Surrogate-model predictions

I41/amd Sn(101) on Pm-3m TiRu(110) by ML-r2SCAN+rVV10 → work of separation 2.83 J m⁻²
zirconium oxysulfide (110)/barium orthovanadate (01-12) interface by ML-r2SCAN+rVV10 → work of separation 1.3 J m⁻²
actinium (111)/V3Sb (111) interface by ML-r2SCAN+rVV10 → work of separation 2.54 J m⁻²
Cmcm YGe(001) on P63/mmc K3Sb(0001) by ML-r2SCAN+rVV10 (remark: this method failed a lab check: work of separation) → work of separation 0.73 J m⁻²
vanadium (110)/SrNbO3 (010) interface by ML-r2SCAN+rVV10 → work of separation 3.29 J m⁻²
P63/mmc Zr(10-10) on P21/c TaON(100) by ML-r2SCAN+rVV10 (remark: this method failed a lab check: work of separation) → work of separation 3.13 J m⁻²
Mo3Al2C (100)/Mo3Ga (110) interface by ML-r2SCAN+rVV10 → work of separation 5 J m⁻²
Ti-ended 211 MAX-type Ti2AlC (0001) covered by magnesium (0001) by ML-r2SCAN+rVV10 (remark: this method has passed no lab check, and failed one on pairs that react) → work of separation 2.65 J m⁻²